CsCa2TlOs2Rh2O12 (space group Immm, #71) was studied in ML-r2SCAN+U, where its heat of formation equals -1.6 eV per atom.
Within ML-r²SCAN, Sc4Sb2AsP (space group P21/m, #11) is found to have a heat of formation of -1.3 eV per atom.
Within ML-r²SCAN, SiNi2Co (space group Cmcm, #63) is found to have a heat of formation of -0.3 eV per atom.
Within ML-r2SCAN+rVV10, Na2Mn2PaSe6 (space group C2/m) is found to have a heat of formation of -1.2 eV per atom.
LiPtTe6 (space group C2/m, #12) was studied in ML-r²SCAN, where its heat of formation equals -0.3 eV per atom.
Zn6Co7Ti16 (space group Fm-3m) was studied in ML-r²SCAN, where its heat of formation equals -0.2 eV per atom.
Cs3Be6Cu6Ni3N2 (space group P4/mmm) was studied in ML-r²SCAN, where its heat of formation equals -0.2 eV per atom.
Within ML-r²SCAN, Li6RhCa (space group Amm2, #38) is found to have a heat of formation of -0.1 eV per atom.